Surrogate-model predictions

Hf0.5Zr0.5O2 in hafnia's polar orthorhombic form, with Hf and Zr in alternate (001) planes, interstitial F next to substitutional P on the Hf site
functional: surrogate HSE06
binding energy associated with P_Hf(+1) + F_i(+1) → P_Hf–F_i(+2): 0.48 eV

monoclinic ZrO2 (space group P21/c), first-neighbour pair formed by one Ni atom in place of a host Zr atom and substitutional Ba on the Zr site
functional: ML-estimated HSE06
equilibrium binding energy at mid-gap: -0.13 eV

polar orthorhombic HfO2, In on Hf's site next to N on O's site
functional: ML-predicted HSE06
remark: shallow levels aren't counted
position of the -1/-2 level above the VBM: 2.23 eV

hexagonal La2O3, La vacancy paired with a C atom at an interstitial site
functional: estimated HSE06
association energy for v_La(-3) + C_i(+2) → v_La–C_i(-1): 3.08 eV